Estimated by a model fitted to DFT

formula, symmetry, case, method, result
Y2O3, Ia-3, "interstitially diffusing P carrying total charge +1, bixbyite", ML-HSE06, energy barrier for diffusion (excluding formation) 1.65 eV
germanium, -, "Re_Ge–V_Ge pair, q = +1", ML-estimated r2SCAN, hopping barrier for long-range diffusion 1.86 eV
GaAs, -, "interstitial W atoms carrying total charge +1, zinc-blende", ML-HSE06, activation energy for migration 1.35 eV
zinc-blende ZnS, -, "diffusing Ta interstitials, q = +1", ML-HSE06, activation energy for migration 1.22 eV
rutile TiO2, -, P in interstitial configuration with charge -1, ML-r2SCAN, migration barrier 1.25 eV
Si3N4, P63/m, "Re atom at an interstitial site in the +1 charge state, β-phase", estimated HSE06, migration barrier 1.06 eV
SnO2, -, "Cr(i) in the +1 charge state, rutile", ML-predicted HSE06, migration barrier 0.41 eV
ZrO2, P21/c, "migration of interstitial Hf, monoclinic, charge 0", ML-predicted r2SCAN, hopping barrier for long-range diffusion 2.45 eV
GaSb, F-43m, "Hf interstitial, q = +2, zinc-blende", ML-predicted r2SCAN, hopping barrier for long-range diffusion 1.42 eV
Y3Al5O12, Ia-3d, "Se_O + V_O complex in the 0 charge state, garnet", ML-r2SCAN, diffusion barrier 3.64 eV
GeO2, P42/mnm, "La(i), q = +3, rutile", surrogate HSE06, rate-limiting migration barrier 2.16 eV
3C-SiC, -, +6 state of interstitial W atoms, ML-estimated r2SCAN, migration energy 3.62 eV
monoclinic HfO2, -, Si atom at an interstitial site in charge state 0, ML-r2SCAN, long-range migration barrier 2.15 eV
ZnTe, -, "S_Te-V_Te pair [0], zinc-blende", ML-predicted HSE06, energy barrier for diffusion (excluding formation) 2.02 eV
Si, Fd-3m, "-1 state of interstitial Cl, diamond-cubic", surrogate HSE06, migration barrier 1.25 eV
rhombohedral LiTaO3, -, Zr interstitial in charge state +4, surrogate HSE06, migration energy 3.33 eV
SiO2, -, "N in interstitial configuration, q = 0, α-quartz", ML-predicted r2SCAN, energy barrier for diffusion (excluding formation) 1.35 eV
C, -, "Zr on the C site paired with a C vacancy in the -1 charge state, diamond-cubic", surrogate r2SCAN, migration energy 8.69 eV
InP, -, "interstitially diffusing Mo in the 0 charge state, zinc-blende", ML-r2SCAN, kinetic barrier to long-range diffusion 1.05 eV
YOF, R-3m, "Au on interstitial sites with charge +3, rhombohedral", ML-r2SCAN, migration energy 2 eV
ZrSiO4, -, "Te_O–V_O complex in the 0 charge state, zircon-type", ML-predicted r2SCAN, hopping barrier for long-range diffusion 4.21 eV
La2O3, -, "Re_La bound to a nearest-neighbour La vacancy in the +1 charge state, hexagonal", estimated HSE06, rate-limiting migration barrier 2.45 eV
ZnSe, F-43m, "interstitially diffusing Sb in the +1 charge state, zinc-blende", estimated r2SCAN, diffusion barrier 0.66 eV
HfZrO4, -, "interstitial Ca atoms, q = +2, ordered ferroelectric", estimated r2SCAN, diffusion barrier 2.12 eV